{"compound": "PdSnOS", "space_group": "P-1", "method": "ML-r2SCAN and HSE06", "R (below E_g)": 0.268}
{"compound": "Y2ScAuS6", "space_group": "R3", "method": "ML-HSE06", "R (below E_g)": 0.211}
{"compound": "Gd3NbO7", "space_group": "Cmme", "method": "ML-HSE06", "R (below E_g)": 0.123}
{"compound": "Hf3Ge2P2Br5N3", "space_group": "Pnma", "method": "ML-r2SCAN", "R (below E_g)": 0.163}
{"compound": "GaCuCdSiS4", "space_group": "I-4", "method": "ML-r2SCAN", "R (below E_g)": 0.195}
{"compound": "MgAl2SnAs4", "space_group": "I-42m", "method": "ML-r2SCAN and r2SCAN+rVV10", "R (below E_g)": 0.252}
{"compound": "dipotassium disulfide", "space_group": "Immm", "method": "ML-r2SCAN and r2SCAN+rVV10", "R (below E_g)": 0.0642}
{"compound": "Li2Y2CuSi2PdS8", "space_group": "I-4", "method": "ML-r2SCAN", "R (below E_g)": 0.218}
{"compound": "CaZrIn3F11", "space_group": "C2/m", "method": "ML-HSE06", "R (below E_g)": 0.0636}
{"compound": "PrMnGeO5", "space_group": "P-1", "method": "ML-HSE06", "R (below E_g)": 0.115}
{"compound": "BaTiP2S8", "space_group": "P-3", "method": "ML-r2SCAN and HSE06", "R (below E_g)": 0.221}
{"compound": "Na2Mg6Cd11Te16S2", "space_group": "P21/m", "method": "ML-HSE06", "R (below E_g)": 0.174}
{"compound": "K2LiNpS4", "space_group": "P2/m", "method": "ML-r2SCAN and r2SCAN+rVV10", "R (below E_g)": 0.161}
{"compound": "ScTaO3S", "space_group": "P4/nmm", "method": "ML-r2SCAN", "R (below E_g)": 0.195}
{"compound": "MnIn(BO3)2", "space_group": "P-1", "method": "ML-HSE06", "R (below E_g)": 0.102}
{"compound": "Mg2HgFeO3Se", "space_group": "P4/nmm", "method": "ML-r2SCAN and PBEsol+U", "R (below E_g)": 0.217}
{"compound": "Sc3RhW3O15", "space_group": "P1", "method": "ML-r2SCAN", "R (below E_g)": 0.167}
{"compound": "SrBeGa4Se8", "space_group": "P-4", "method": "ML-r2SCAN+rVV10 and HSE06", "R (below E_g)": 0.180}
{"compound": "Hg2NiTiO5", "space_group": "P2_1/c", "method": "ML-HSE06", "R (below E_g)": 0.163}
{"compound": "C10H19N2O4P", "space_group": "P2_1", "method": "ML-r2SCAN", "R (below E_g)": 0.0510}
{"compound": "Li2BeGeO4", "space_group": "Pc", "method": "ML-HSE06", "R (below E_g)": 0.0654}
{"compound": "MgAs2F12", "space_group": "C2", "method": "ML-r2SCAN and r2SCAN+rVV10", "R (below E_g)": 0.0307}
{"compound": "Na2ZnGeS4", "space_group": "I-4", "method": "ML-r2SCAN", "R (below E_g)": 0.121}
{"compound": "BaSr3Nb2N2O6", "space_group": "Cmc2_1", "method": "ML-HSE06", "R (below E_g)": 0.128}
{"compound": "Ba2GeS4", "space_group": "Pnma", "method": "ML-HSE06", "R (below E_g)": 0.138}
{"compound": "AcCrS3", "space_group": "Pnma", "method": "ML-r2SCAN and PBEsol+U", "R (below E_g)": 0.283}
{"compound": "SrCu3O4", "space_group": "Pm-3n", "method": "ML-PBEsol+U", "R (below E_g)": 0.249}
{"compound": "LaPuS3", "space_group": "Pnma", "method": "ML-r2SCAN and r2SCAN+rVV10", "R (below E_g)": 0.239}
{"compound": "CsC2AsH6S2", "space_group": "C2/c", "method": "ML-HSE06", "R (below E_g)": 0.0674}
{"compound": "BV(P2Se7)2", "space_group": "P1", "method": "ML-r2SCAN+U and HSE06", "R (below E_g)": 0.208}
{"compound": "RuCuF4", "space_group": "P21/c", "method": "ML-PBEsol+U", "R (below E_g)": 0.138}
{"compound": "cupric selenate", "space_group": "Cmcm", "method": "ML-r2SCAN", "R (below E_g)": 0.111}